ML-r2SCAN gives IrAu₃Sc₄ (space group P4/mmm) an Im ε_inter at ħω = 5 eV of 10.

ML-r2SCAN predicts that NiPb₃ (space group Pm-3m) has an Im ε_inter at ħω = 5 eV of 5.3.

ML-r2SCAN gives TiIn₂Sn (space group Pbam) an Im ε_inter at ħω = 5 eV of 8.4.

ML-r2SCAN gives La₃Fe₂Ni₅Ag₁₀ (space group Cmmm) an Im ε_inter at ħω = 5 eV of 5.2.